Machine-learning estimates, not calculations

surrogate HSE06 predicts that the nearest-neighbour configuration of Pd on the Si sublattice and B substituting for Si in 4H-SiC has a binding energy of the -1 complex of 0.23 eV.

ML-predicted HSE06 predicts that C occupying one Ga site next to one Y atom in place of a host Ga atom in hexagonal GaN has a binding energy (positive if they attract) (C_Ga(+2) + Y_Ga(0) → C_Ga–Y_Ga(+2)) of 0.79 eV.

estimated HSE06 gives a complex of bismuth substituting for silicon and substitutional magnesium on the silicon sublattice in silicon a Fermi-level-dependent binding energy at the conduction band's bottom of 1.26 eV.

surrogate HSE06 gives the nearest-neighbour configuration of substitutional Be on the Hf site and Zr occupying one Hf site in monoclinic HfO2 an energy lowering upon pairing, Be_Hf(-2) + Zr_Hf(0) → Be_Hf–Zr_Hf(-2) of 0.12 eV.

ML-predicted HSE06 gives N on O's site next to Re on Ga's site in monoclinic Ga2O3 an association energy for N_O(-1) + Re_Ga(0) → N_O–Re_Ga(-1) of 0.22 eV.

ML-predicted HSE06 gives As on Al's site next to a vacancy of Al in α-Al2O3 a fixed-charge binding energy (q = -3) of 0.43 eV.

ML-estimated HSE06 predicts that a complex of C at an In site and a Na atom at an interstitial site in bixbyite In2O3 has a binding energy when E_F lies at mid-gap of 0.46 eV.

surrogate HSE06 gives the 1NN complex of the C_P substitutional defect with Ga substituting for P in zinc-blende InP a binding energy of the complex formed via C_P(-1) + Ga_P(+2) → C_P–Ga_P(+1) of 0.98 eV.